At the ML-r2SCAN+rVV10 level, two-layer TaFe<sub>2</sub>Te<sub>2</sub> (remark: this method failed a lab check) shows an interfacial work of separation of 0.370 J m-2.
According to ML-r2SCAN+rVV10, two-layer Ta<sub>4</sub>Co<sub>2</sub>PdAg<sub>12</sub> (remark: this method failed a lab check) has an interfacial work of separation of 0.404 J m-2.
According to ML-r2SCAN+rVV10, two-layer Ta<sub>2</sub>AgS<sub>4</sub> (remark: this method failed a lab check) has an interfacial work of separation of 0.404 J m-2.
According to ML-r2SCAN+rVV10, bilayer In2S5 (remark: this method failed a lab check) has an interfacial work of separation of 0.380 J m-2.
According to ML-r2SCAN+rVV10, two-layer Sr(OH)<sub>2</sub> (remark: this method failed a lab check) has an interfacial work of separation of 0.477 J m-2.
At the ML-r2SCAN+rVV10 level, two-layer Ta<sub>2</sub>Se<sub>3</sub> (remark: this method failed a lab check) shows an interfacial work of separation of 0.356 J m-2.
At the ML-r2SCAN+rVV10 level, bilayer VBr3 (remark: this method failed a lab check) shows an interfacial work of separation of 0.202 J m-2.
According to ML-r2SCAN+rVV10, two-layer V<sub>2</sub>TeBr<sub>2</sub> (remark: this method failed a lab check) has an interfacial work of separation of 0.244 J m-2.
At the ML-r2SCAN+rVV10 level, 2L-GaTe (SG 194) (remark: this method failed a lab check) shows an interfacial work of separation of 0.232 J m-2.
At the ML-r2SCAN+rVV10 level, bilayer SrHCl (remark: this method failed a lab check) shows an interfacial work of separation of 0.374 J m-2.
At the ML-r2SCAN+rVV10 level, two-layer TiTaTe<sub>4</sub> (remark: this method failed a lab check) shows an interfacial work of separation of 0.362 J m-2.
According to ML-r2SCAN+rVV10, bilayer Ni2GaSe3 (remark: this method failed a lab check) has an interfacial work of separation of 0.368 J m-2.
According to ML-r2SCAN+rVV10, two-layer BiS<sub>3</sub> (remark: this method failed a lab check) has an interfacial work of separation of 0.311 J m-2.
At the ML-r2SCAN+rVV10 level, two-layer LiSnAsO<sub>3</sub>F(OH) (remark: this method failed a lab check) shows an interfacial work of separation of 0.521 J m-2.
According to ML-r2SCAN+rVV10, two-layer CuSe (remark: this method failed a lab check) has an interfacial work of separation of 0.374 J m-2.
According to ML-r2SCAN+rVV10, two-layer CaSO<sub>3</sub> (remark: this method failed a lab check) has an interfacial work of separation of 0.302 J m-2.
At the ML-r2SCAN+rVV10 level, bilayer NbO2Br (remark: this method failed a lab check) shows an interfacial work of separation of 0.251 J m-2.
At the ML-r2SCAN+rVV10 level, two-layer SbAsO<sub>3</sub> (remark: this method failed a lab check) shows an interfacial work of separation of 0.358 J m-2.
At the ML-r2SCAN+rVV10 level, two-layer CaBr<sub>2</sub> (remark: this method failed a lab check) shows an interfacial work of separation of 0.173 J m-2.
At the ML-r2SCAN+rVV10 level, two-layer V<sub>2</sub>NS<sub>2</sub> (remark: this method failed a lab check) shows an interfacial work of separation of 0.373 J m-2.
At the ML-r2SCAN+rVV10 level, a stack of two AgAlAs2Se6 monolayers (remark: this method failed a lab check) shows an interfacial work of separation of 0.271 J m-2.
According to ML-r2SCAN+rVV10, two-layer Zr<sub>2</sub>AsSe<sub>2</sub> (remark: this method failed a lab check) has an interfacial work of separation of 0.343 J m-2.
At the ML-r2SCAN+rVV10 level, two-layer NbMoS<sub>4</sub> (remark: this method failed a lab check) shows an interfacial work of separation of 0.379 J m-2.
According to ML-r2SCAN+rVV10, two-layer BeSe (remark: this method failed a lab check) has an interfacial work of separation of 0.330 J m-2.